Surrogate-model predictions

Calculations on P6₃/mmc WB₂(0001)/I4/mcm Hf₂Ge(112) with surrogate r²SCAN+rVV10 yield an ideal work of separation of 4.56 J/m².

Calculations on an Ag(001) coating on CdF₂(110) (fluorite structure) with surrogate r²SCAN+rVV10 (remark: this method failed a lab check: a work of adhesion's change between two substrates) yield an ideal work of separation of 0.93 J/m².

Calculations on Pm3̄m Ni₃Si(110)/P3̄1m Ta₂N(101̄0) with surrogate r²SCAN+rVV10 yield an ideal work of separation of 4.31 J/m².

Calculations on Pm3̄m FeCo(110)/C2/m Nb₂Se(100) with surrogate r²SCAN+rVV10 yield an ideal work of separation of 2.97 J/m².

With surrogate r²SCAN+rVV10, we obtain for P4₁32 Ta₃Al₂C(110)/R32 Ni₃Se₂(011̄2) an ideal work of separation of 3.3 J/m².

Calculations on P63/mmc AuSn(10-11) on P42/mnm TaO2(110) with surrogate r²SCAN+rVV10 yield an ideal work of separation of 1.23 J/m².

With surrogate r²SCAN+rVV10, we obtain for Pnma MoGe2(001) on Fm-3m Pd(111) an ideal work of separation of 3.85 J/m².

Calculations on Im3̄m Nb(100)/I4₁md NbP(001) with surrogate r²SCAN+rVV10 yield an ideal work of separation of 6.1 J/m².

With surrogate r²SCAN+rVV10, we obtain for Fm3̄m TbAs(100)/C2/c Ba₂ZnO₃(001) (remark: this method failed a lab check: work of separation) an ideal work of separation of 0.97 J/m².

Calculations on P-3m1 Nd2O3(01-11) on R-3m YOF(01-12) with surrogate r²SCAN+rVV10 yield an ideal work of separation of 1.51 J/m².

Calculations on Fm3̄m CaO(100)/P3₁21 AlAsO₄(101̄2) with surrogate r²SCAN+rVV10 yield an ideal work of separation of 1.63 J/m².

With surrogate r²SCAN+rVV10, we obtain for P6̄m2 MoP(101̄1)/R3̄m Sb(0001) an ideal work of separation of 1.54 J/m².

Calculations on Pbcn Mo₂C(010)/Fd3̄m ZrW₂(111) with surrogate r²SCAN+rVV10 yield an ideal work of separation of 5.37 J/m².

With surrogate r²SCAN+rVV10, we obtain for F4̄3m YNiSb(110)/I4̄2d ZnSnSb₂(110) an ideal work of separation of 1.85 J/m².

With surrogate r²SCAN+rVV10, we obtain for Fm3̄m Co(100)/I4₁/amd Sn(101) an ideal work of separation of 2.9 J/m².

Calculations on P6/mmm AlB₂(101̄2)/Fm3̄m TiN(100) with surrogate r²SCAN+rVV10 yield an ideal work of separation of 1.86 J/m².

Calculations on P4/mmm TiAl(101)/Fm3̄m LiCl(100) with surrogate r²SCAN+rVV10 (remark: this method failed a lab check: work of separation) yield an ideal work of separation of 0.41 J/m².

With surrogate r²SCAN+rVV10, we obtain for P4/mmm BaNb₄O₆(001)/Pm3̄m MgPd(110) an ideal work of separation of 1.21 J/m².

Calculations on I4/mcm Zr₂Ni(110)/P3̄1m SrSb₂O₆(112̄0) with surrogate r²SCAN+rVV10 (remark: this method failed a lab check: work of separation) yield an ideal work of separation of 4.76 J/m².

Calculations on Pm3̄m NiAl(110)/Fm3̄m CoSi₂(110) with surrogate r²SCAN+rVV10 yield an ideal work of separation of 3.14 J/m².

Calculations on Pa-3 CuS2(110) on Pm-3n V3Si(110) with surrogate r²SCAN+rVV10 yield an ideal work of separation of 5.06 J/m².

Calculations on Pmmn RuB₂(100)/Pmmn Cu₃Al(021) with surrogate r²SCAN+rVV10 yield an ideal work of separation of 3.03 J/m².

Calculations on Pm3̄m TiIr₃(100)/P4/nmm SrHBr(001) with surrogate r²SCAN+rVV10 (remark: this method failed a lab check: work of separation) yield an ideal work of separation of 0.53 J/m².

With surrogate r²SCAN+rVV10, we obtain for an Y(0001) coating on ZrO₂(1̄11) (baddeleyite structure) (remark: this method failed a lab check: a work of adhesion's change between two substrates) an ideal work of separation of 1.96 J/m².